Values estimated by a neural network for known or invented materials (not calculations):

According to ML-r2SCAN, Sc3Ti on amorphous ZrO2 (remark: a learned potential made the glass; this method failed a lab check) has an effective metal work function of 3.60 eV.